A machine-learned model estimated all of the following values to approximate the stated functional; they are not calculations or measurements. Some random noise has been added.

The ML-estimated r2SCAN+rVV10 value of the relaxed separation energy per unit area for the In(101)/TiSi(210) (FeB structure) junction incorporating 3.4e14 Al atoms per square centimetre (remark: this method has passed no lab check, and failed one on pairs that react) is about 1.7 J/m2.
For a system consisting of a single B interstitial at the buried interface of amorphous In0.9P0.1O1.6-covered Si(001) (remark: an idealized interface; a learned potential made the glass), the ML-estimated r2SCAN dopant segregation energy (best interface site relative to the semiconductor interior, negative if the interface is preferred) is -4.1 eV.
As for one Fe atom in an interstitial position paired with substitutional Sr on the Si site at nearest-neighbour distance in β-Si3N4, the neutral complex binding energy with ML-estimated HSE06 comes out at 6.8 eV.
Based on ML-estimated r2SCAN, the work of separation for Ce(001)/Zr-ended aluminium diboride-type ZrB2(0001) with 0.50 ML of N between film and substrate (remark: not checked against measurements) is estimated at 2.6 J/m².
This section concerns the Na interstitial at the junction of ZrAg (relaxed from COD 1509569) and Si(001) (remark: an idealized interface), whose interfacial segregation energy (energy at the preferred interface site, taking the semiconductor interior as zero) in ML-estimated r2SCAN is -2.10 eV.
The ML-estimated HSE06 functional places the binding energy for a vacancy left by a missing Zn atom and Br on the Te sublattice on neighbouring sites in ZnTe (remark: all defects neutral) at about 2.2 eV.
The ML-estimated HSE06 prediction for the binding energy (energy released when two neutral defects form a neutral pair) of one Fe atom in an interstitial position immediately neighbouring a single Na interstitial in Ge (Fd-3m) is about 1.23 eV.
Using ML-estimated r2SCAN, we find that the minimum segregation energy (interface minus semiconductor interior, at the most favourable site) for a substitutional P atom at the Si(110) face beneath a layer of Ca5Ge3 (remark: an idealized interface) is about -1.31 eV.
Next is Re (hcp) on Si(110) with Au at an interstitial site at the interface (remark: an idealized interface), where ML-estimated r2SCAN puts the solute segregation energy (energy with the dopant at its preferred interface site less that with it in the semiconductor) at -2.15 eV.
Q: What is the ML-estimated r2SCAN energy of segregation (dopant at the optimal interface site minus dopant in the semiconductor) for the amorphous SrO/SiGe(001) heterointerface hosting interstitial W (remark: an idealized interface; a learned potential made the glass)? A: about -0.39 eV.
For F at a site normally held by O immediately neighbouring substitutional Sb on the O site in Al2O3 (C2/m), the defect-pair binding energy (all species neutral, positive for attraction) at the ML-estimated HSE06 level of theory is 2.84 eV.
[ML-estimated r2SCAN+rVV10] The relaxed work of separation for Ni(111) in contact with baddeleyite-type HfO2(001) across an interface containing 13.9 atoms/nm² of F (remark: this method failed a lab check: a work of adhesion's change between two substrates) is about 1.33 J/m2.
Turning to SiGe with W at an interstitial site sitting right next to Y substituting for Ge, the ML-estimated HSE06 association energy (energy released on pairing, with all species neutral) amounts to 1.8 eV.
